- WLaMg₂O₆ (P1): ML-r2SCAN+U shifted to the HSE06 gap estimated E_onset − Eg 0.153 eV
- PSnO2I (P21/m): ML-r2SCAN+rVV10 shifted to the HSE06 gap estimated E_onset − Eg 0.295 eV